Rough figures, taken from calculations and perturbed at random

With approximate r2SCAN, we obtain for La migration by the interstitial mechanism in GaN [P63mc] (wurtzite, charge +3) (remark: In r2SCAN a form with the displaced host atom further from the guest, or the host further rearranged, lies up to 0.8 eV below the lowest compact form) a migration barrier within the (0 0 1) plane of 0.58 eV. Calculations on interstitial silicon diffusion in polar orthorhombic HfO₂ (net charge +4) with approximate r2SCAN yield a migration energy along [0 0 1] of 2.11 eV. With approximate HSE06, we obtain for diffusion of the Sc_Al-Vac_Al complex in wurtzite AlN (triply negative) a migration barrier within the (0 0 1) plane of 2.42 eV. Calculations on P migration by the vacancy mechanism in CdTe [F-43m] (zinc-blende, on Te's site, paired with a vacancy of Te, charge +1) with approximate HSE06 yield a ΔE_m for 3D migration of 1.77 eV.